Estimates for ideal, clean interfaces

compound & method & ideal work of separation (W$_{sep}$) [J m-2] \\
\hline
P63/mcm Sc5Si3(10-10) on P63/mcm Hf5Ge3(10-11) & ML-r2SCAN+rVV10 & 3 \\